Estimates from a network trained on simulations for known or invented materials.

When a missing S atom in Cu₂HgSiSe₂S₂ (space group C2, monoclinic) is calculated with ML-DD-RSH-CAM (remark: further charges may be stable), the acceptor ionization energy (-/0) is 1.57 eV.

When amorphous 65.9ZnO·14.4In₂O₃·14.4MgO·5.4Ga₂O₃ is calculated with ML-r2SCAN+rVV10 (remark: a learned potential made the glass), the Young's modulus (Y) is 101 GPa.